Estimated by a model fitted to DFT

compound & symmetry & case & method & complex binding energy with E_F at mid-gap [eV] \\
\hline
alpha-Al2O3 & R-3c & complex of Se replacing an O atom and a Sn atom occupying an Al site & estimated HSE06 & 0.35 \\